Surrogate-model predictions

With estimated HSE06, we obtain for a Si_Ga substitution beside a Ca atom occupying a Ga site in β-Ga2O3 [C2/m] a binding energy for all-neutral constituents of 3.98 eV. With estimated HSE06, we obtain for Ba at a site normally held by Hf in the first coordination shell of a single Cr interstitial in monoclinic HfO2 [P21/c] an energy released by the reaction Ba_Hf(-1) + Cr_i(+3) → Ba_Hf–Cr_i(+2) of 2.09 eV. Calculations on Be on Ti's site next to interstitial Fe in antiferrodistortive SrTiO3 with estimated HSE06 yield a binding energy of the complex formed via Be_Ti(0) + Fe_i(+3) → Be_Ti–Fe_i(+3) of 1.1 eV. Calculations on interstitial Be next to interstitial Mn in hexagonal GaN with surrogate HSE06 yield a binding energy (positive if they attract) (Be_i(+2) + Mn_i(+2) → Be_i–Mn_i(+4)) of -1.38 eV. With estimated HSE06, we obtain for a complex of a titanium atom occupying an aluminum site and interstitial potassium in wurtzite AlN [P63mc] a binding energy for Ti_Al(+1) + K_i(+1) → Ti_Al–K_i(+2) of -0.36 eV. With ML-HSE06, we obtain for interstitial N paired with an interstitial F atom at nearest-neighbour distance in silicon a binding energy, neutral complex from neutral partners of 2.43 eV. With surrogate HSE06, we obtain for Al on Cd's site next to interstitial N in zinc-blende CdTe a binding energy (attraction positive) for Al_Cd(+1) + N_i(-1) → Al_Cd–N_i(0) of 0.85 eV. With ML-HSE06, we obtain for a complex of a S atom occupying an O site and a H atom at an interstitial site in MgO [Fm-3m] a binding energy when E_F lies at the conduction band's bottom of 0.26 eV. With ML-HSE06, we obtain for F in place of one P atom paired with a vacant P site in zinc-blende InP a binding energy with pair and constituents neutral of 1.04 eV. Calculations on a single Sn atom replacing Ge immediately neighbouring the Zr-on-Si substitution in zinc-blende SiGe [F-43m] (an ordered alloy) with estimated HSE06 yield a binding energy (positive if they attract) (between neutral defects) of 0.07 eV. Calculations on the nearest-neighbour configuration of a vacant O site and the Mn_i defect in hafnon (HfSiO4) with ML-predicted HSE06 yield an energy lowering upon pairing, v_O(+2) + Mn_i(+2) → v_O–Mn_i(+4) of -0.76 eV. Calculations on Hf on Si's site next to Se on N's site in beta-Si3N4 [P63/m] with surrogate HSE06 yield a fixed-charge binding energy (q = -1) of 1.34 eV. With ML-HSE06, we obtain for Ga on the Si sublattice directly beside Sb occupying one Zr site in ZrSiO4 [I41/amd] a binding energy evaluated at the valence band's top of 0.01 eV. With surrogate HSE06, we obtain for a single Y atom replacing Al and the N_i defect side by side in alpha-Al2O3 a binding energy of the neutral pair of 0.31 eV. Calculations on the V_C-Cl_i pair in 4H-SiC with surrogate HSE06 yield a binding energy (positive if they attract) (v_C(+1) + Cl_i(+1) → v_C–Cl_i(+2)) of 2.27 eV. Calculations on Lu on the Ca sublattice as a nearest neighbour of Se occupying one F site in CaF2 [Fm-3m] with ML-HSE06 yield a binding energy associated with Lu_Ca(+1) + Se_F(+2) → Lu_Ca–Se_F(+3) of -0.73 eV. With ML-predicted HSE06, we obtain for a Be_Mo substitution next to substitutional Se on the S sublattice in molybdenite (MoS2) [P63/mmc] an energy released by the reaction Be_Mo(-3) + Se_S(0) → Be_Mo–Se_S(-3) of 0.07 eV. With ML-HSE06, we obtain for a complex of Hf replacing an Al atom and W on the Al site in zinc-blende AlAs a binding energy of the -1 complex of 0.57 eV. Calculations on the nearest-neighbour pair of Mo substituting for Ti and a single Ti vacancy in anatase TiO2 with ML-estimated HSE06 yield a complex binding energy for total charge -3 of 0.64 eV.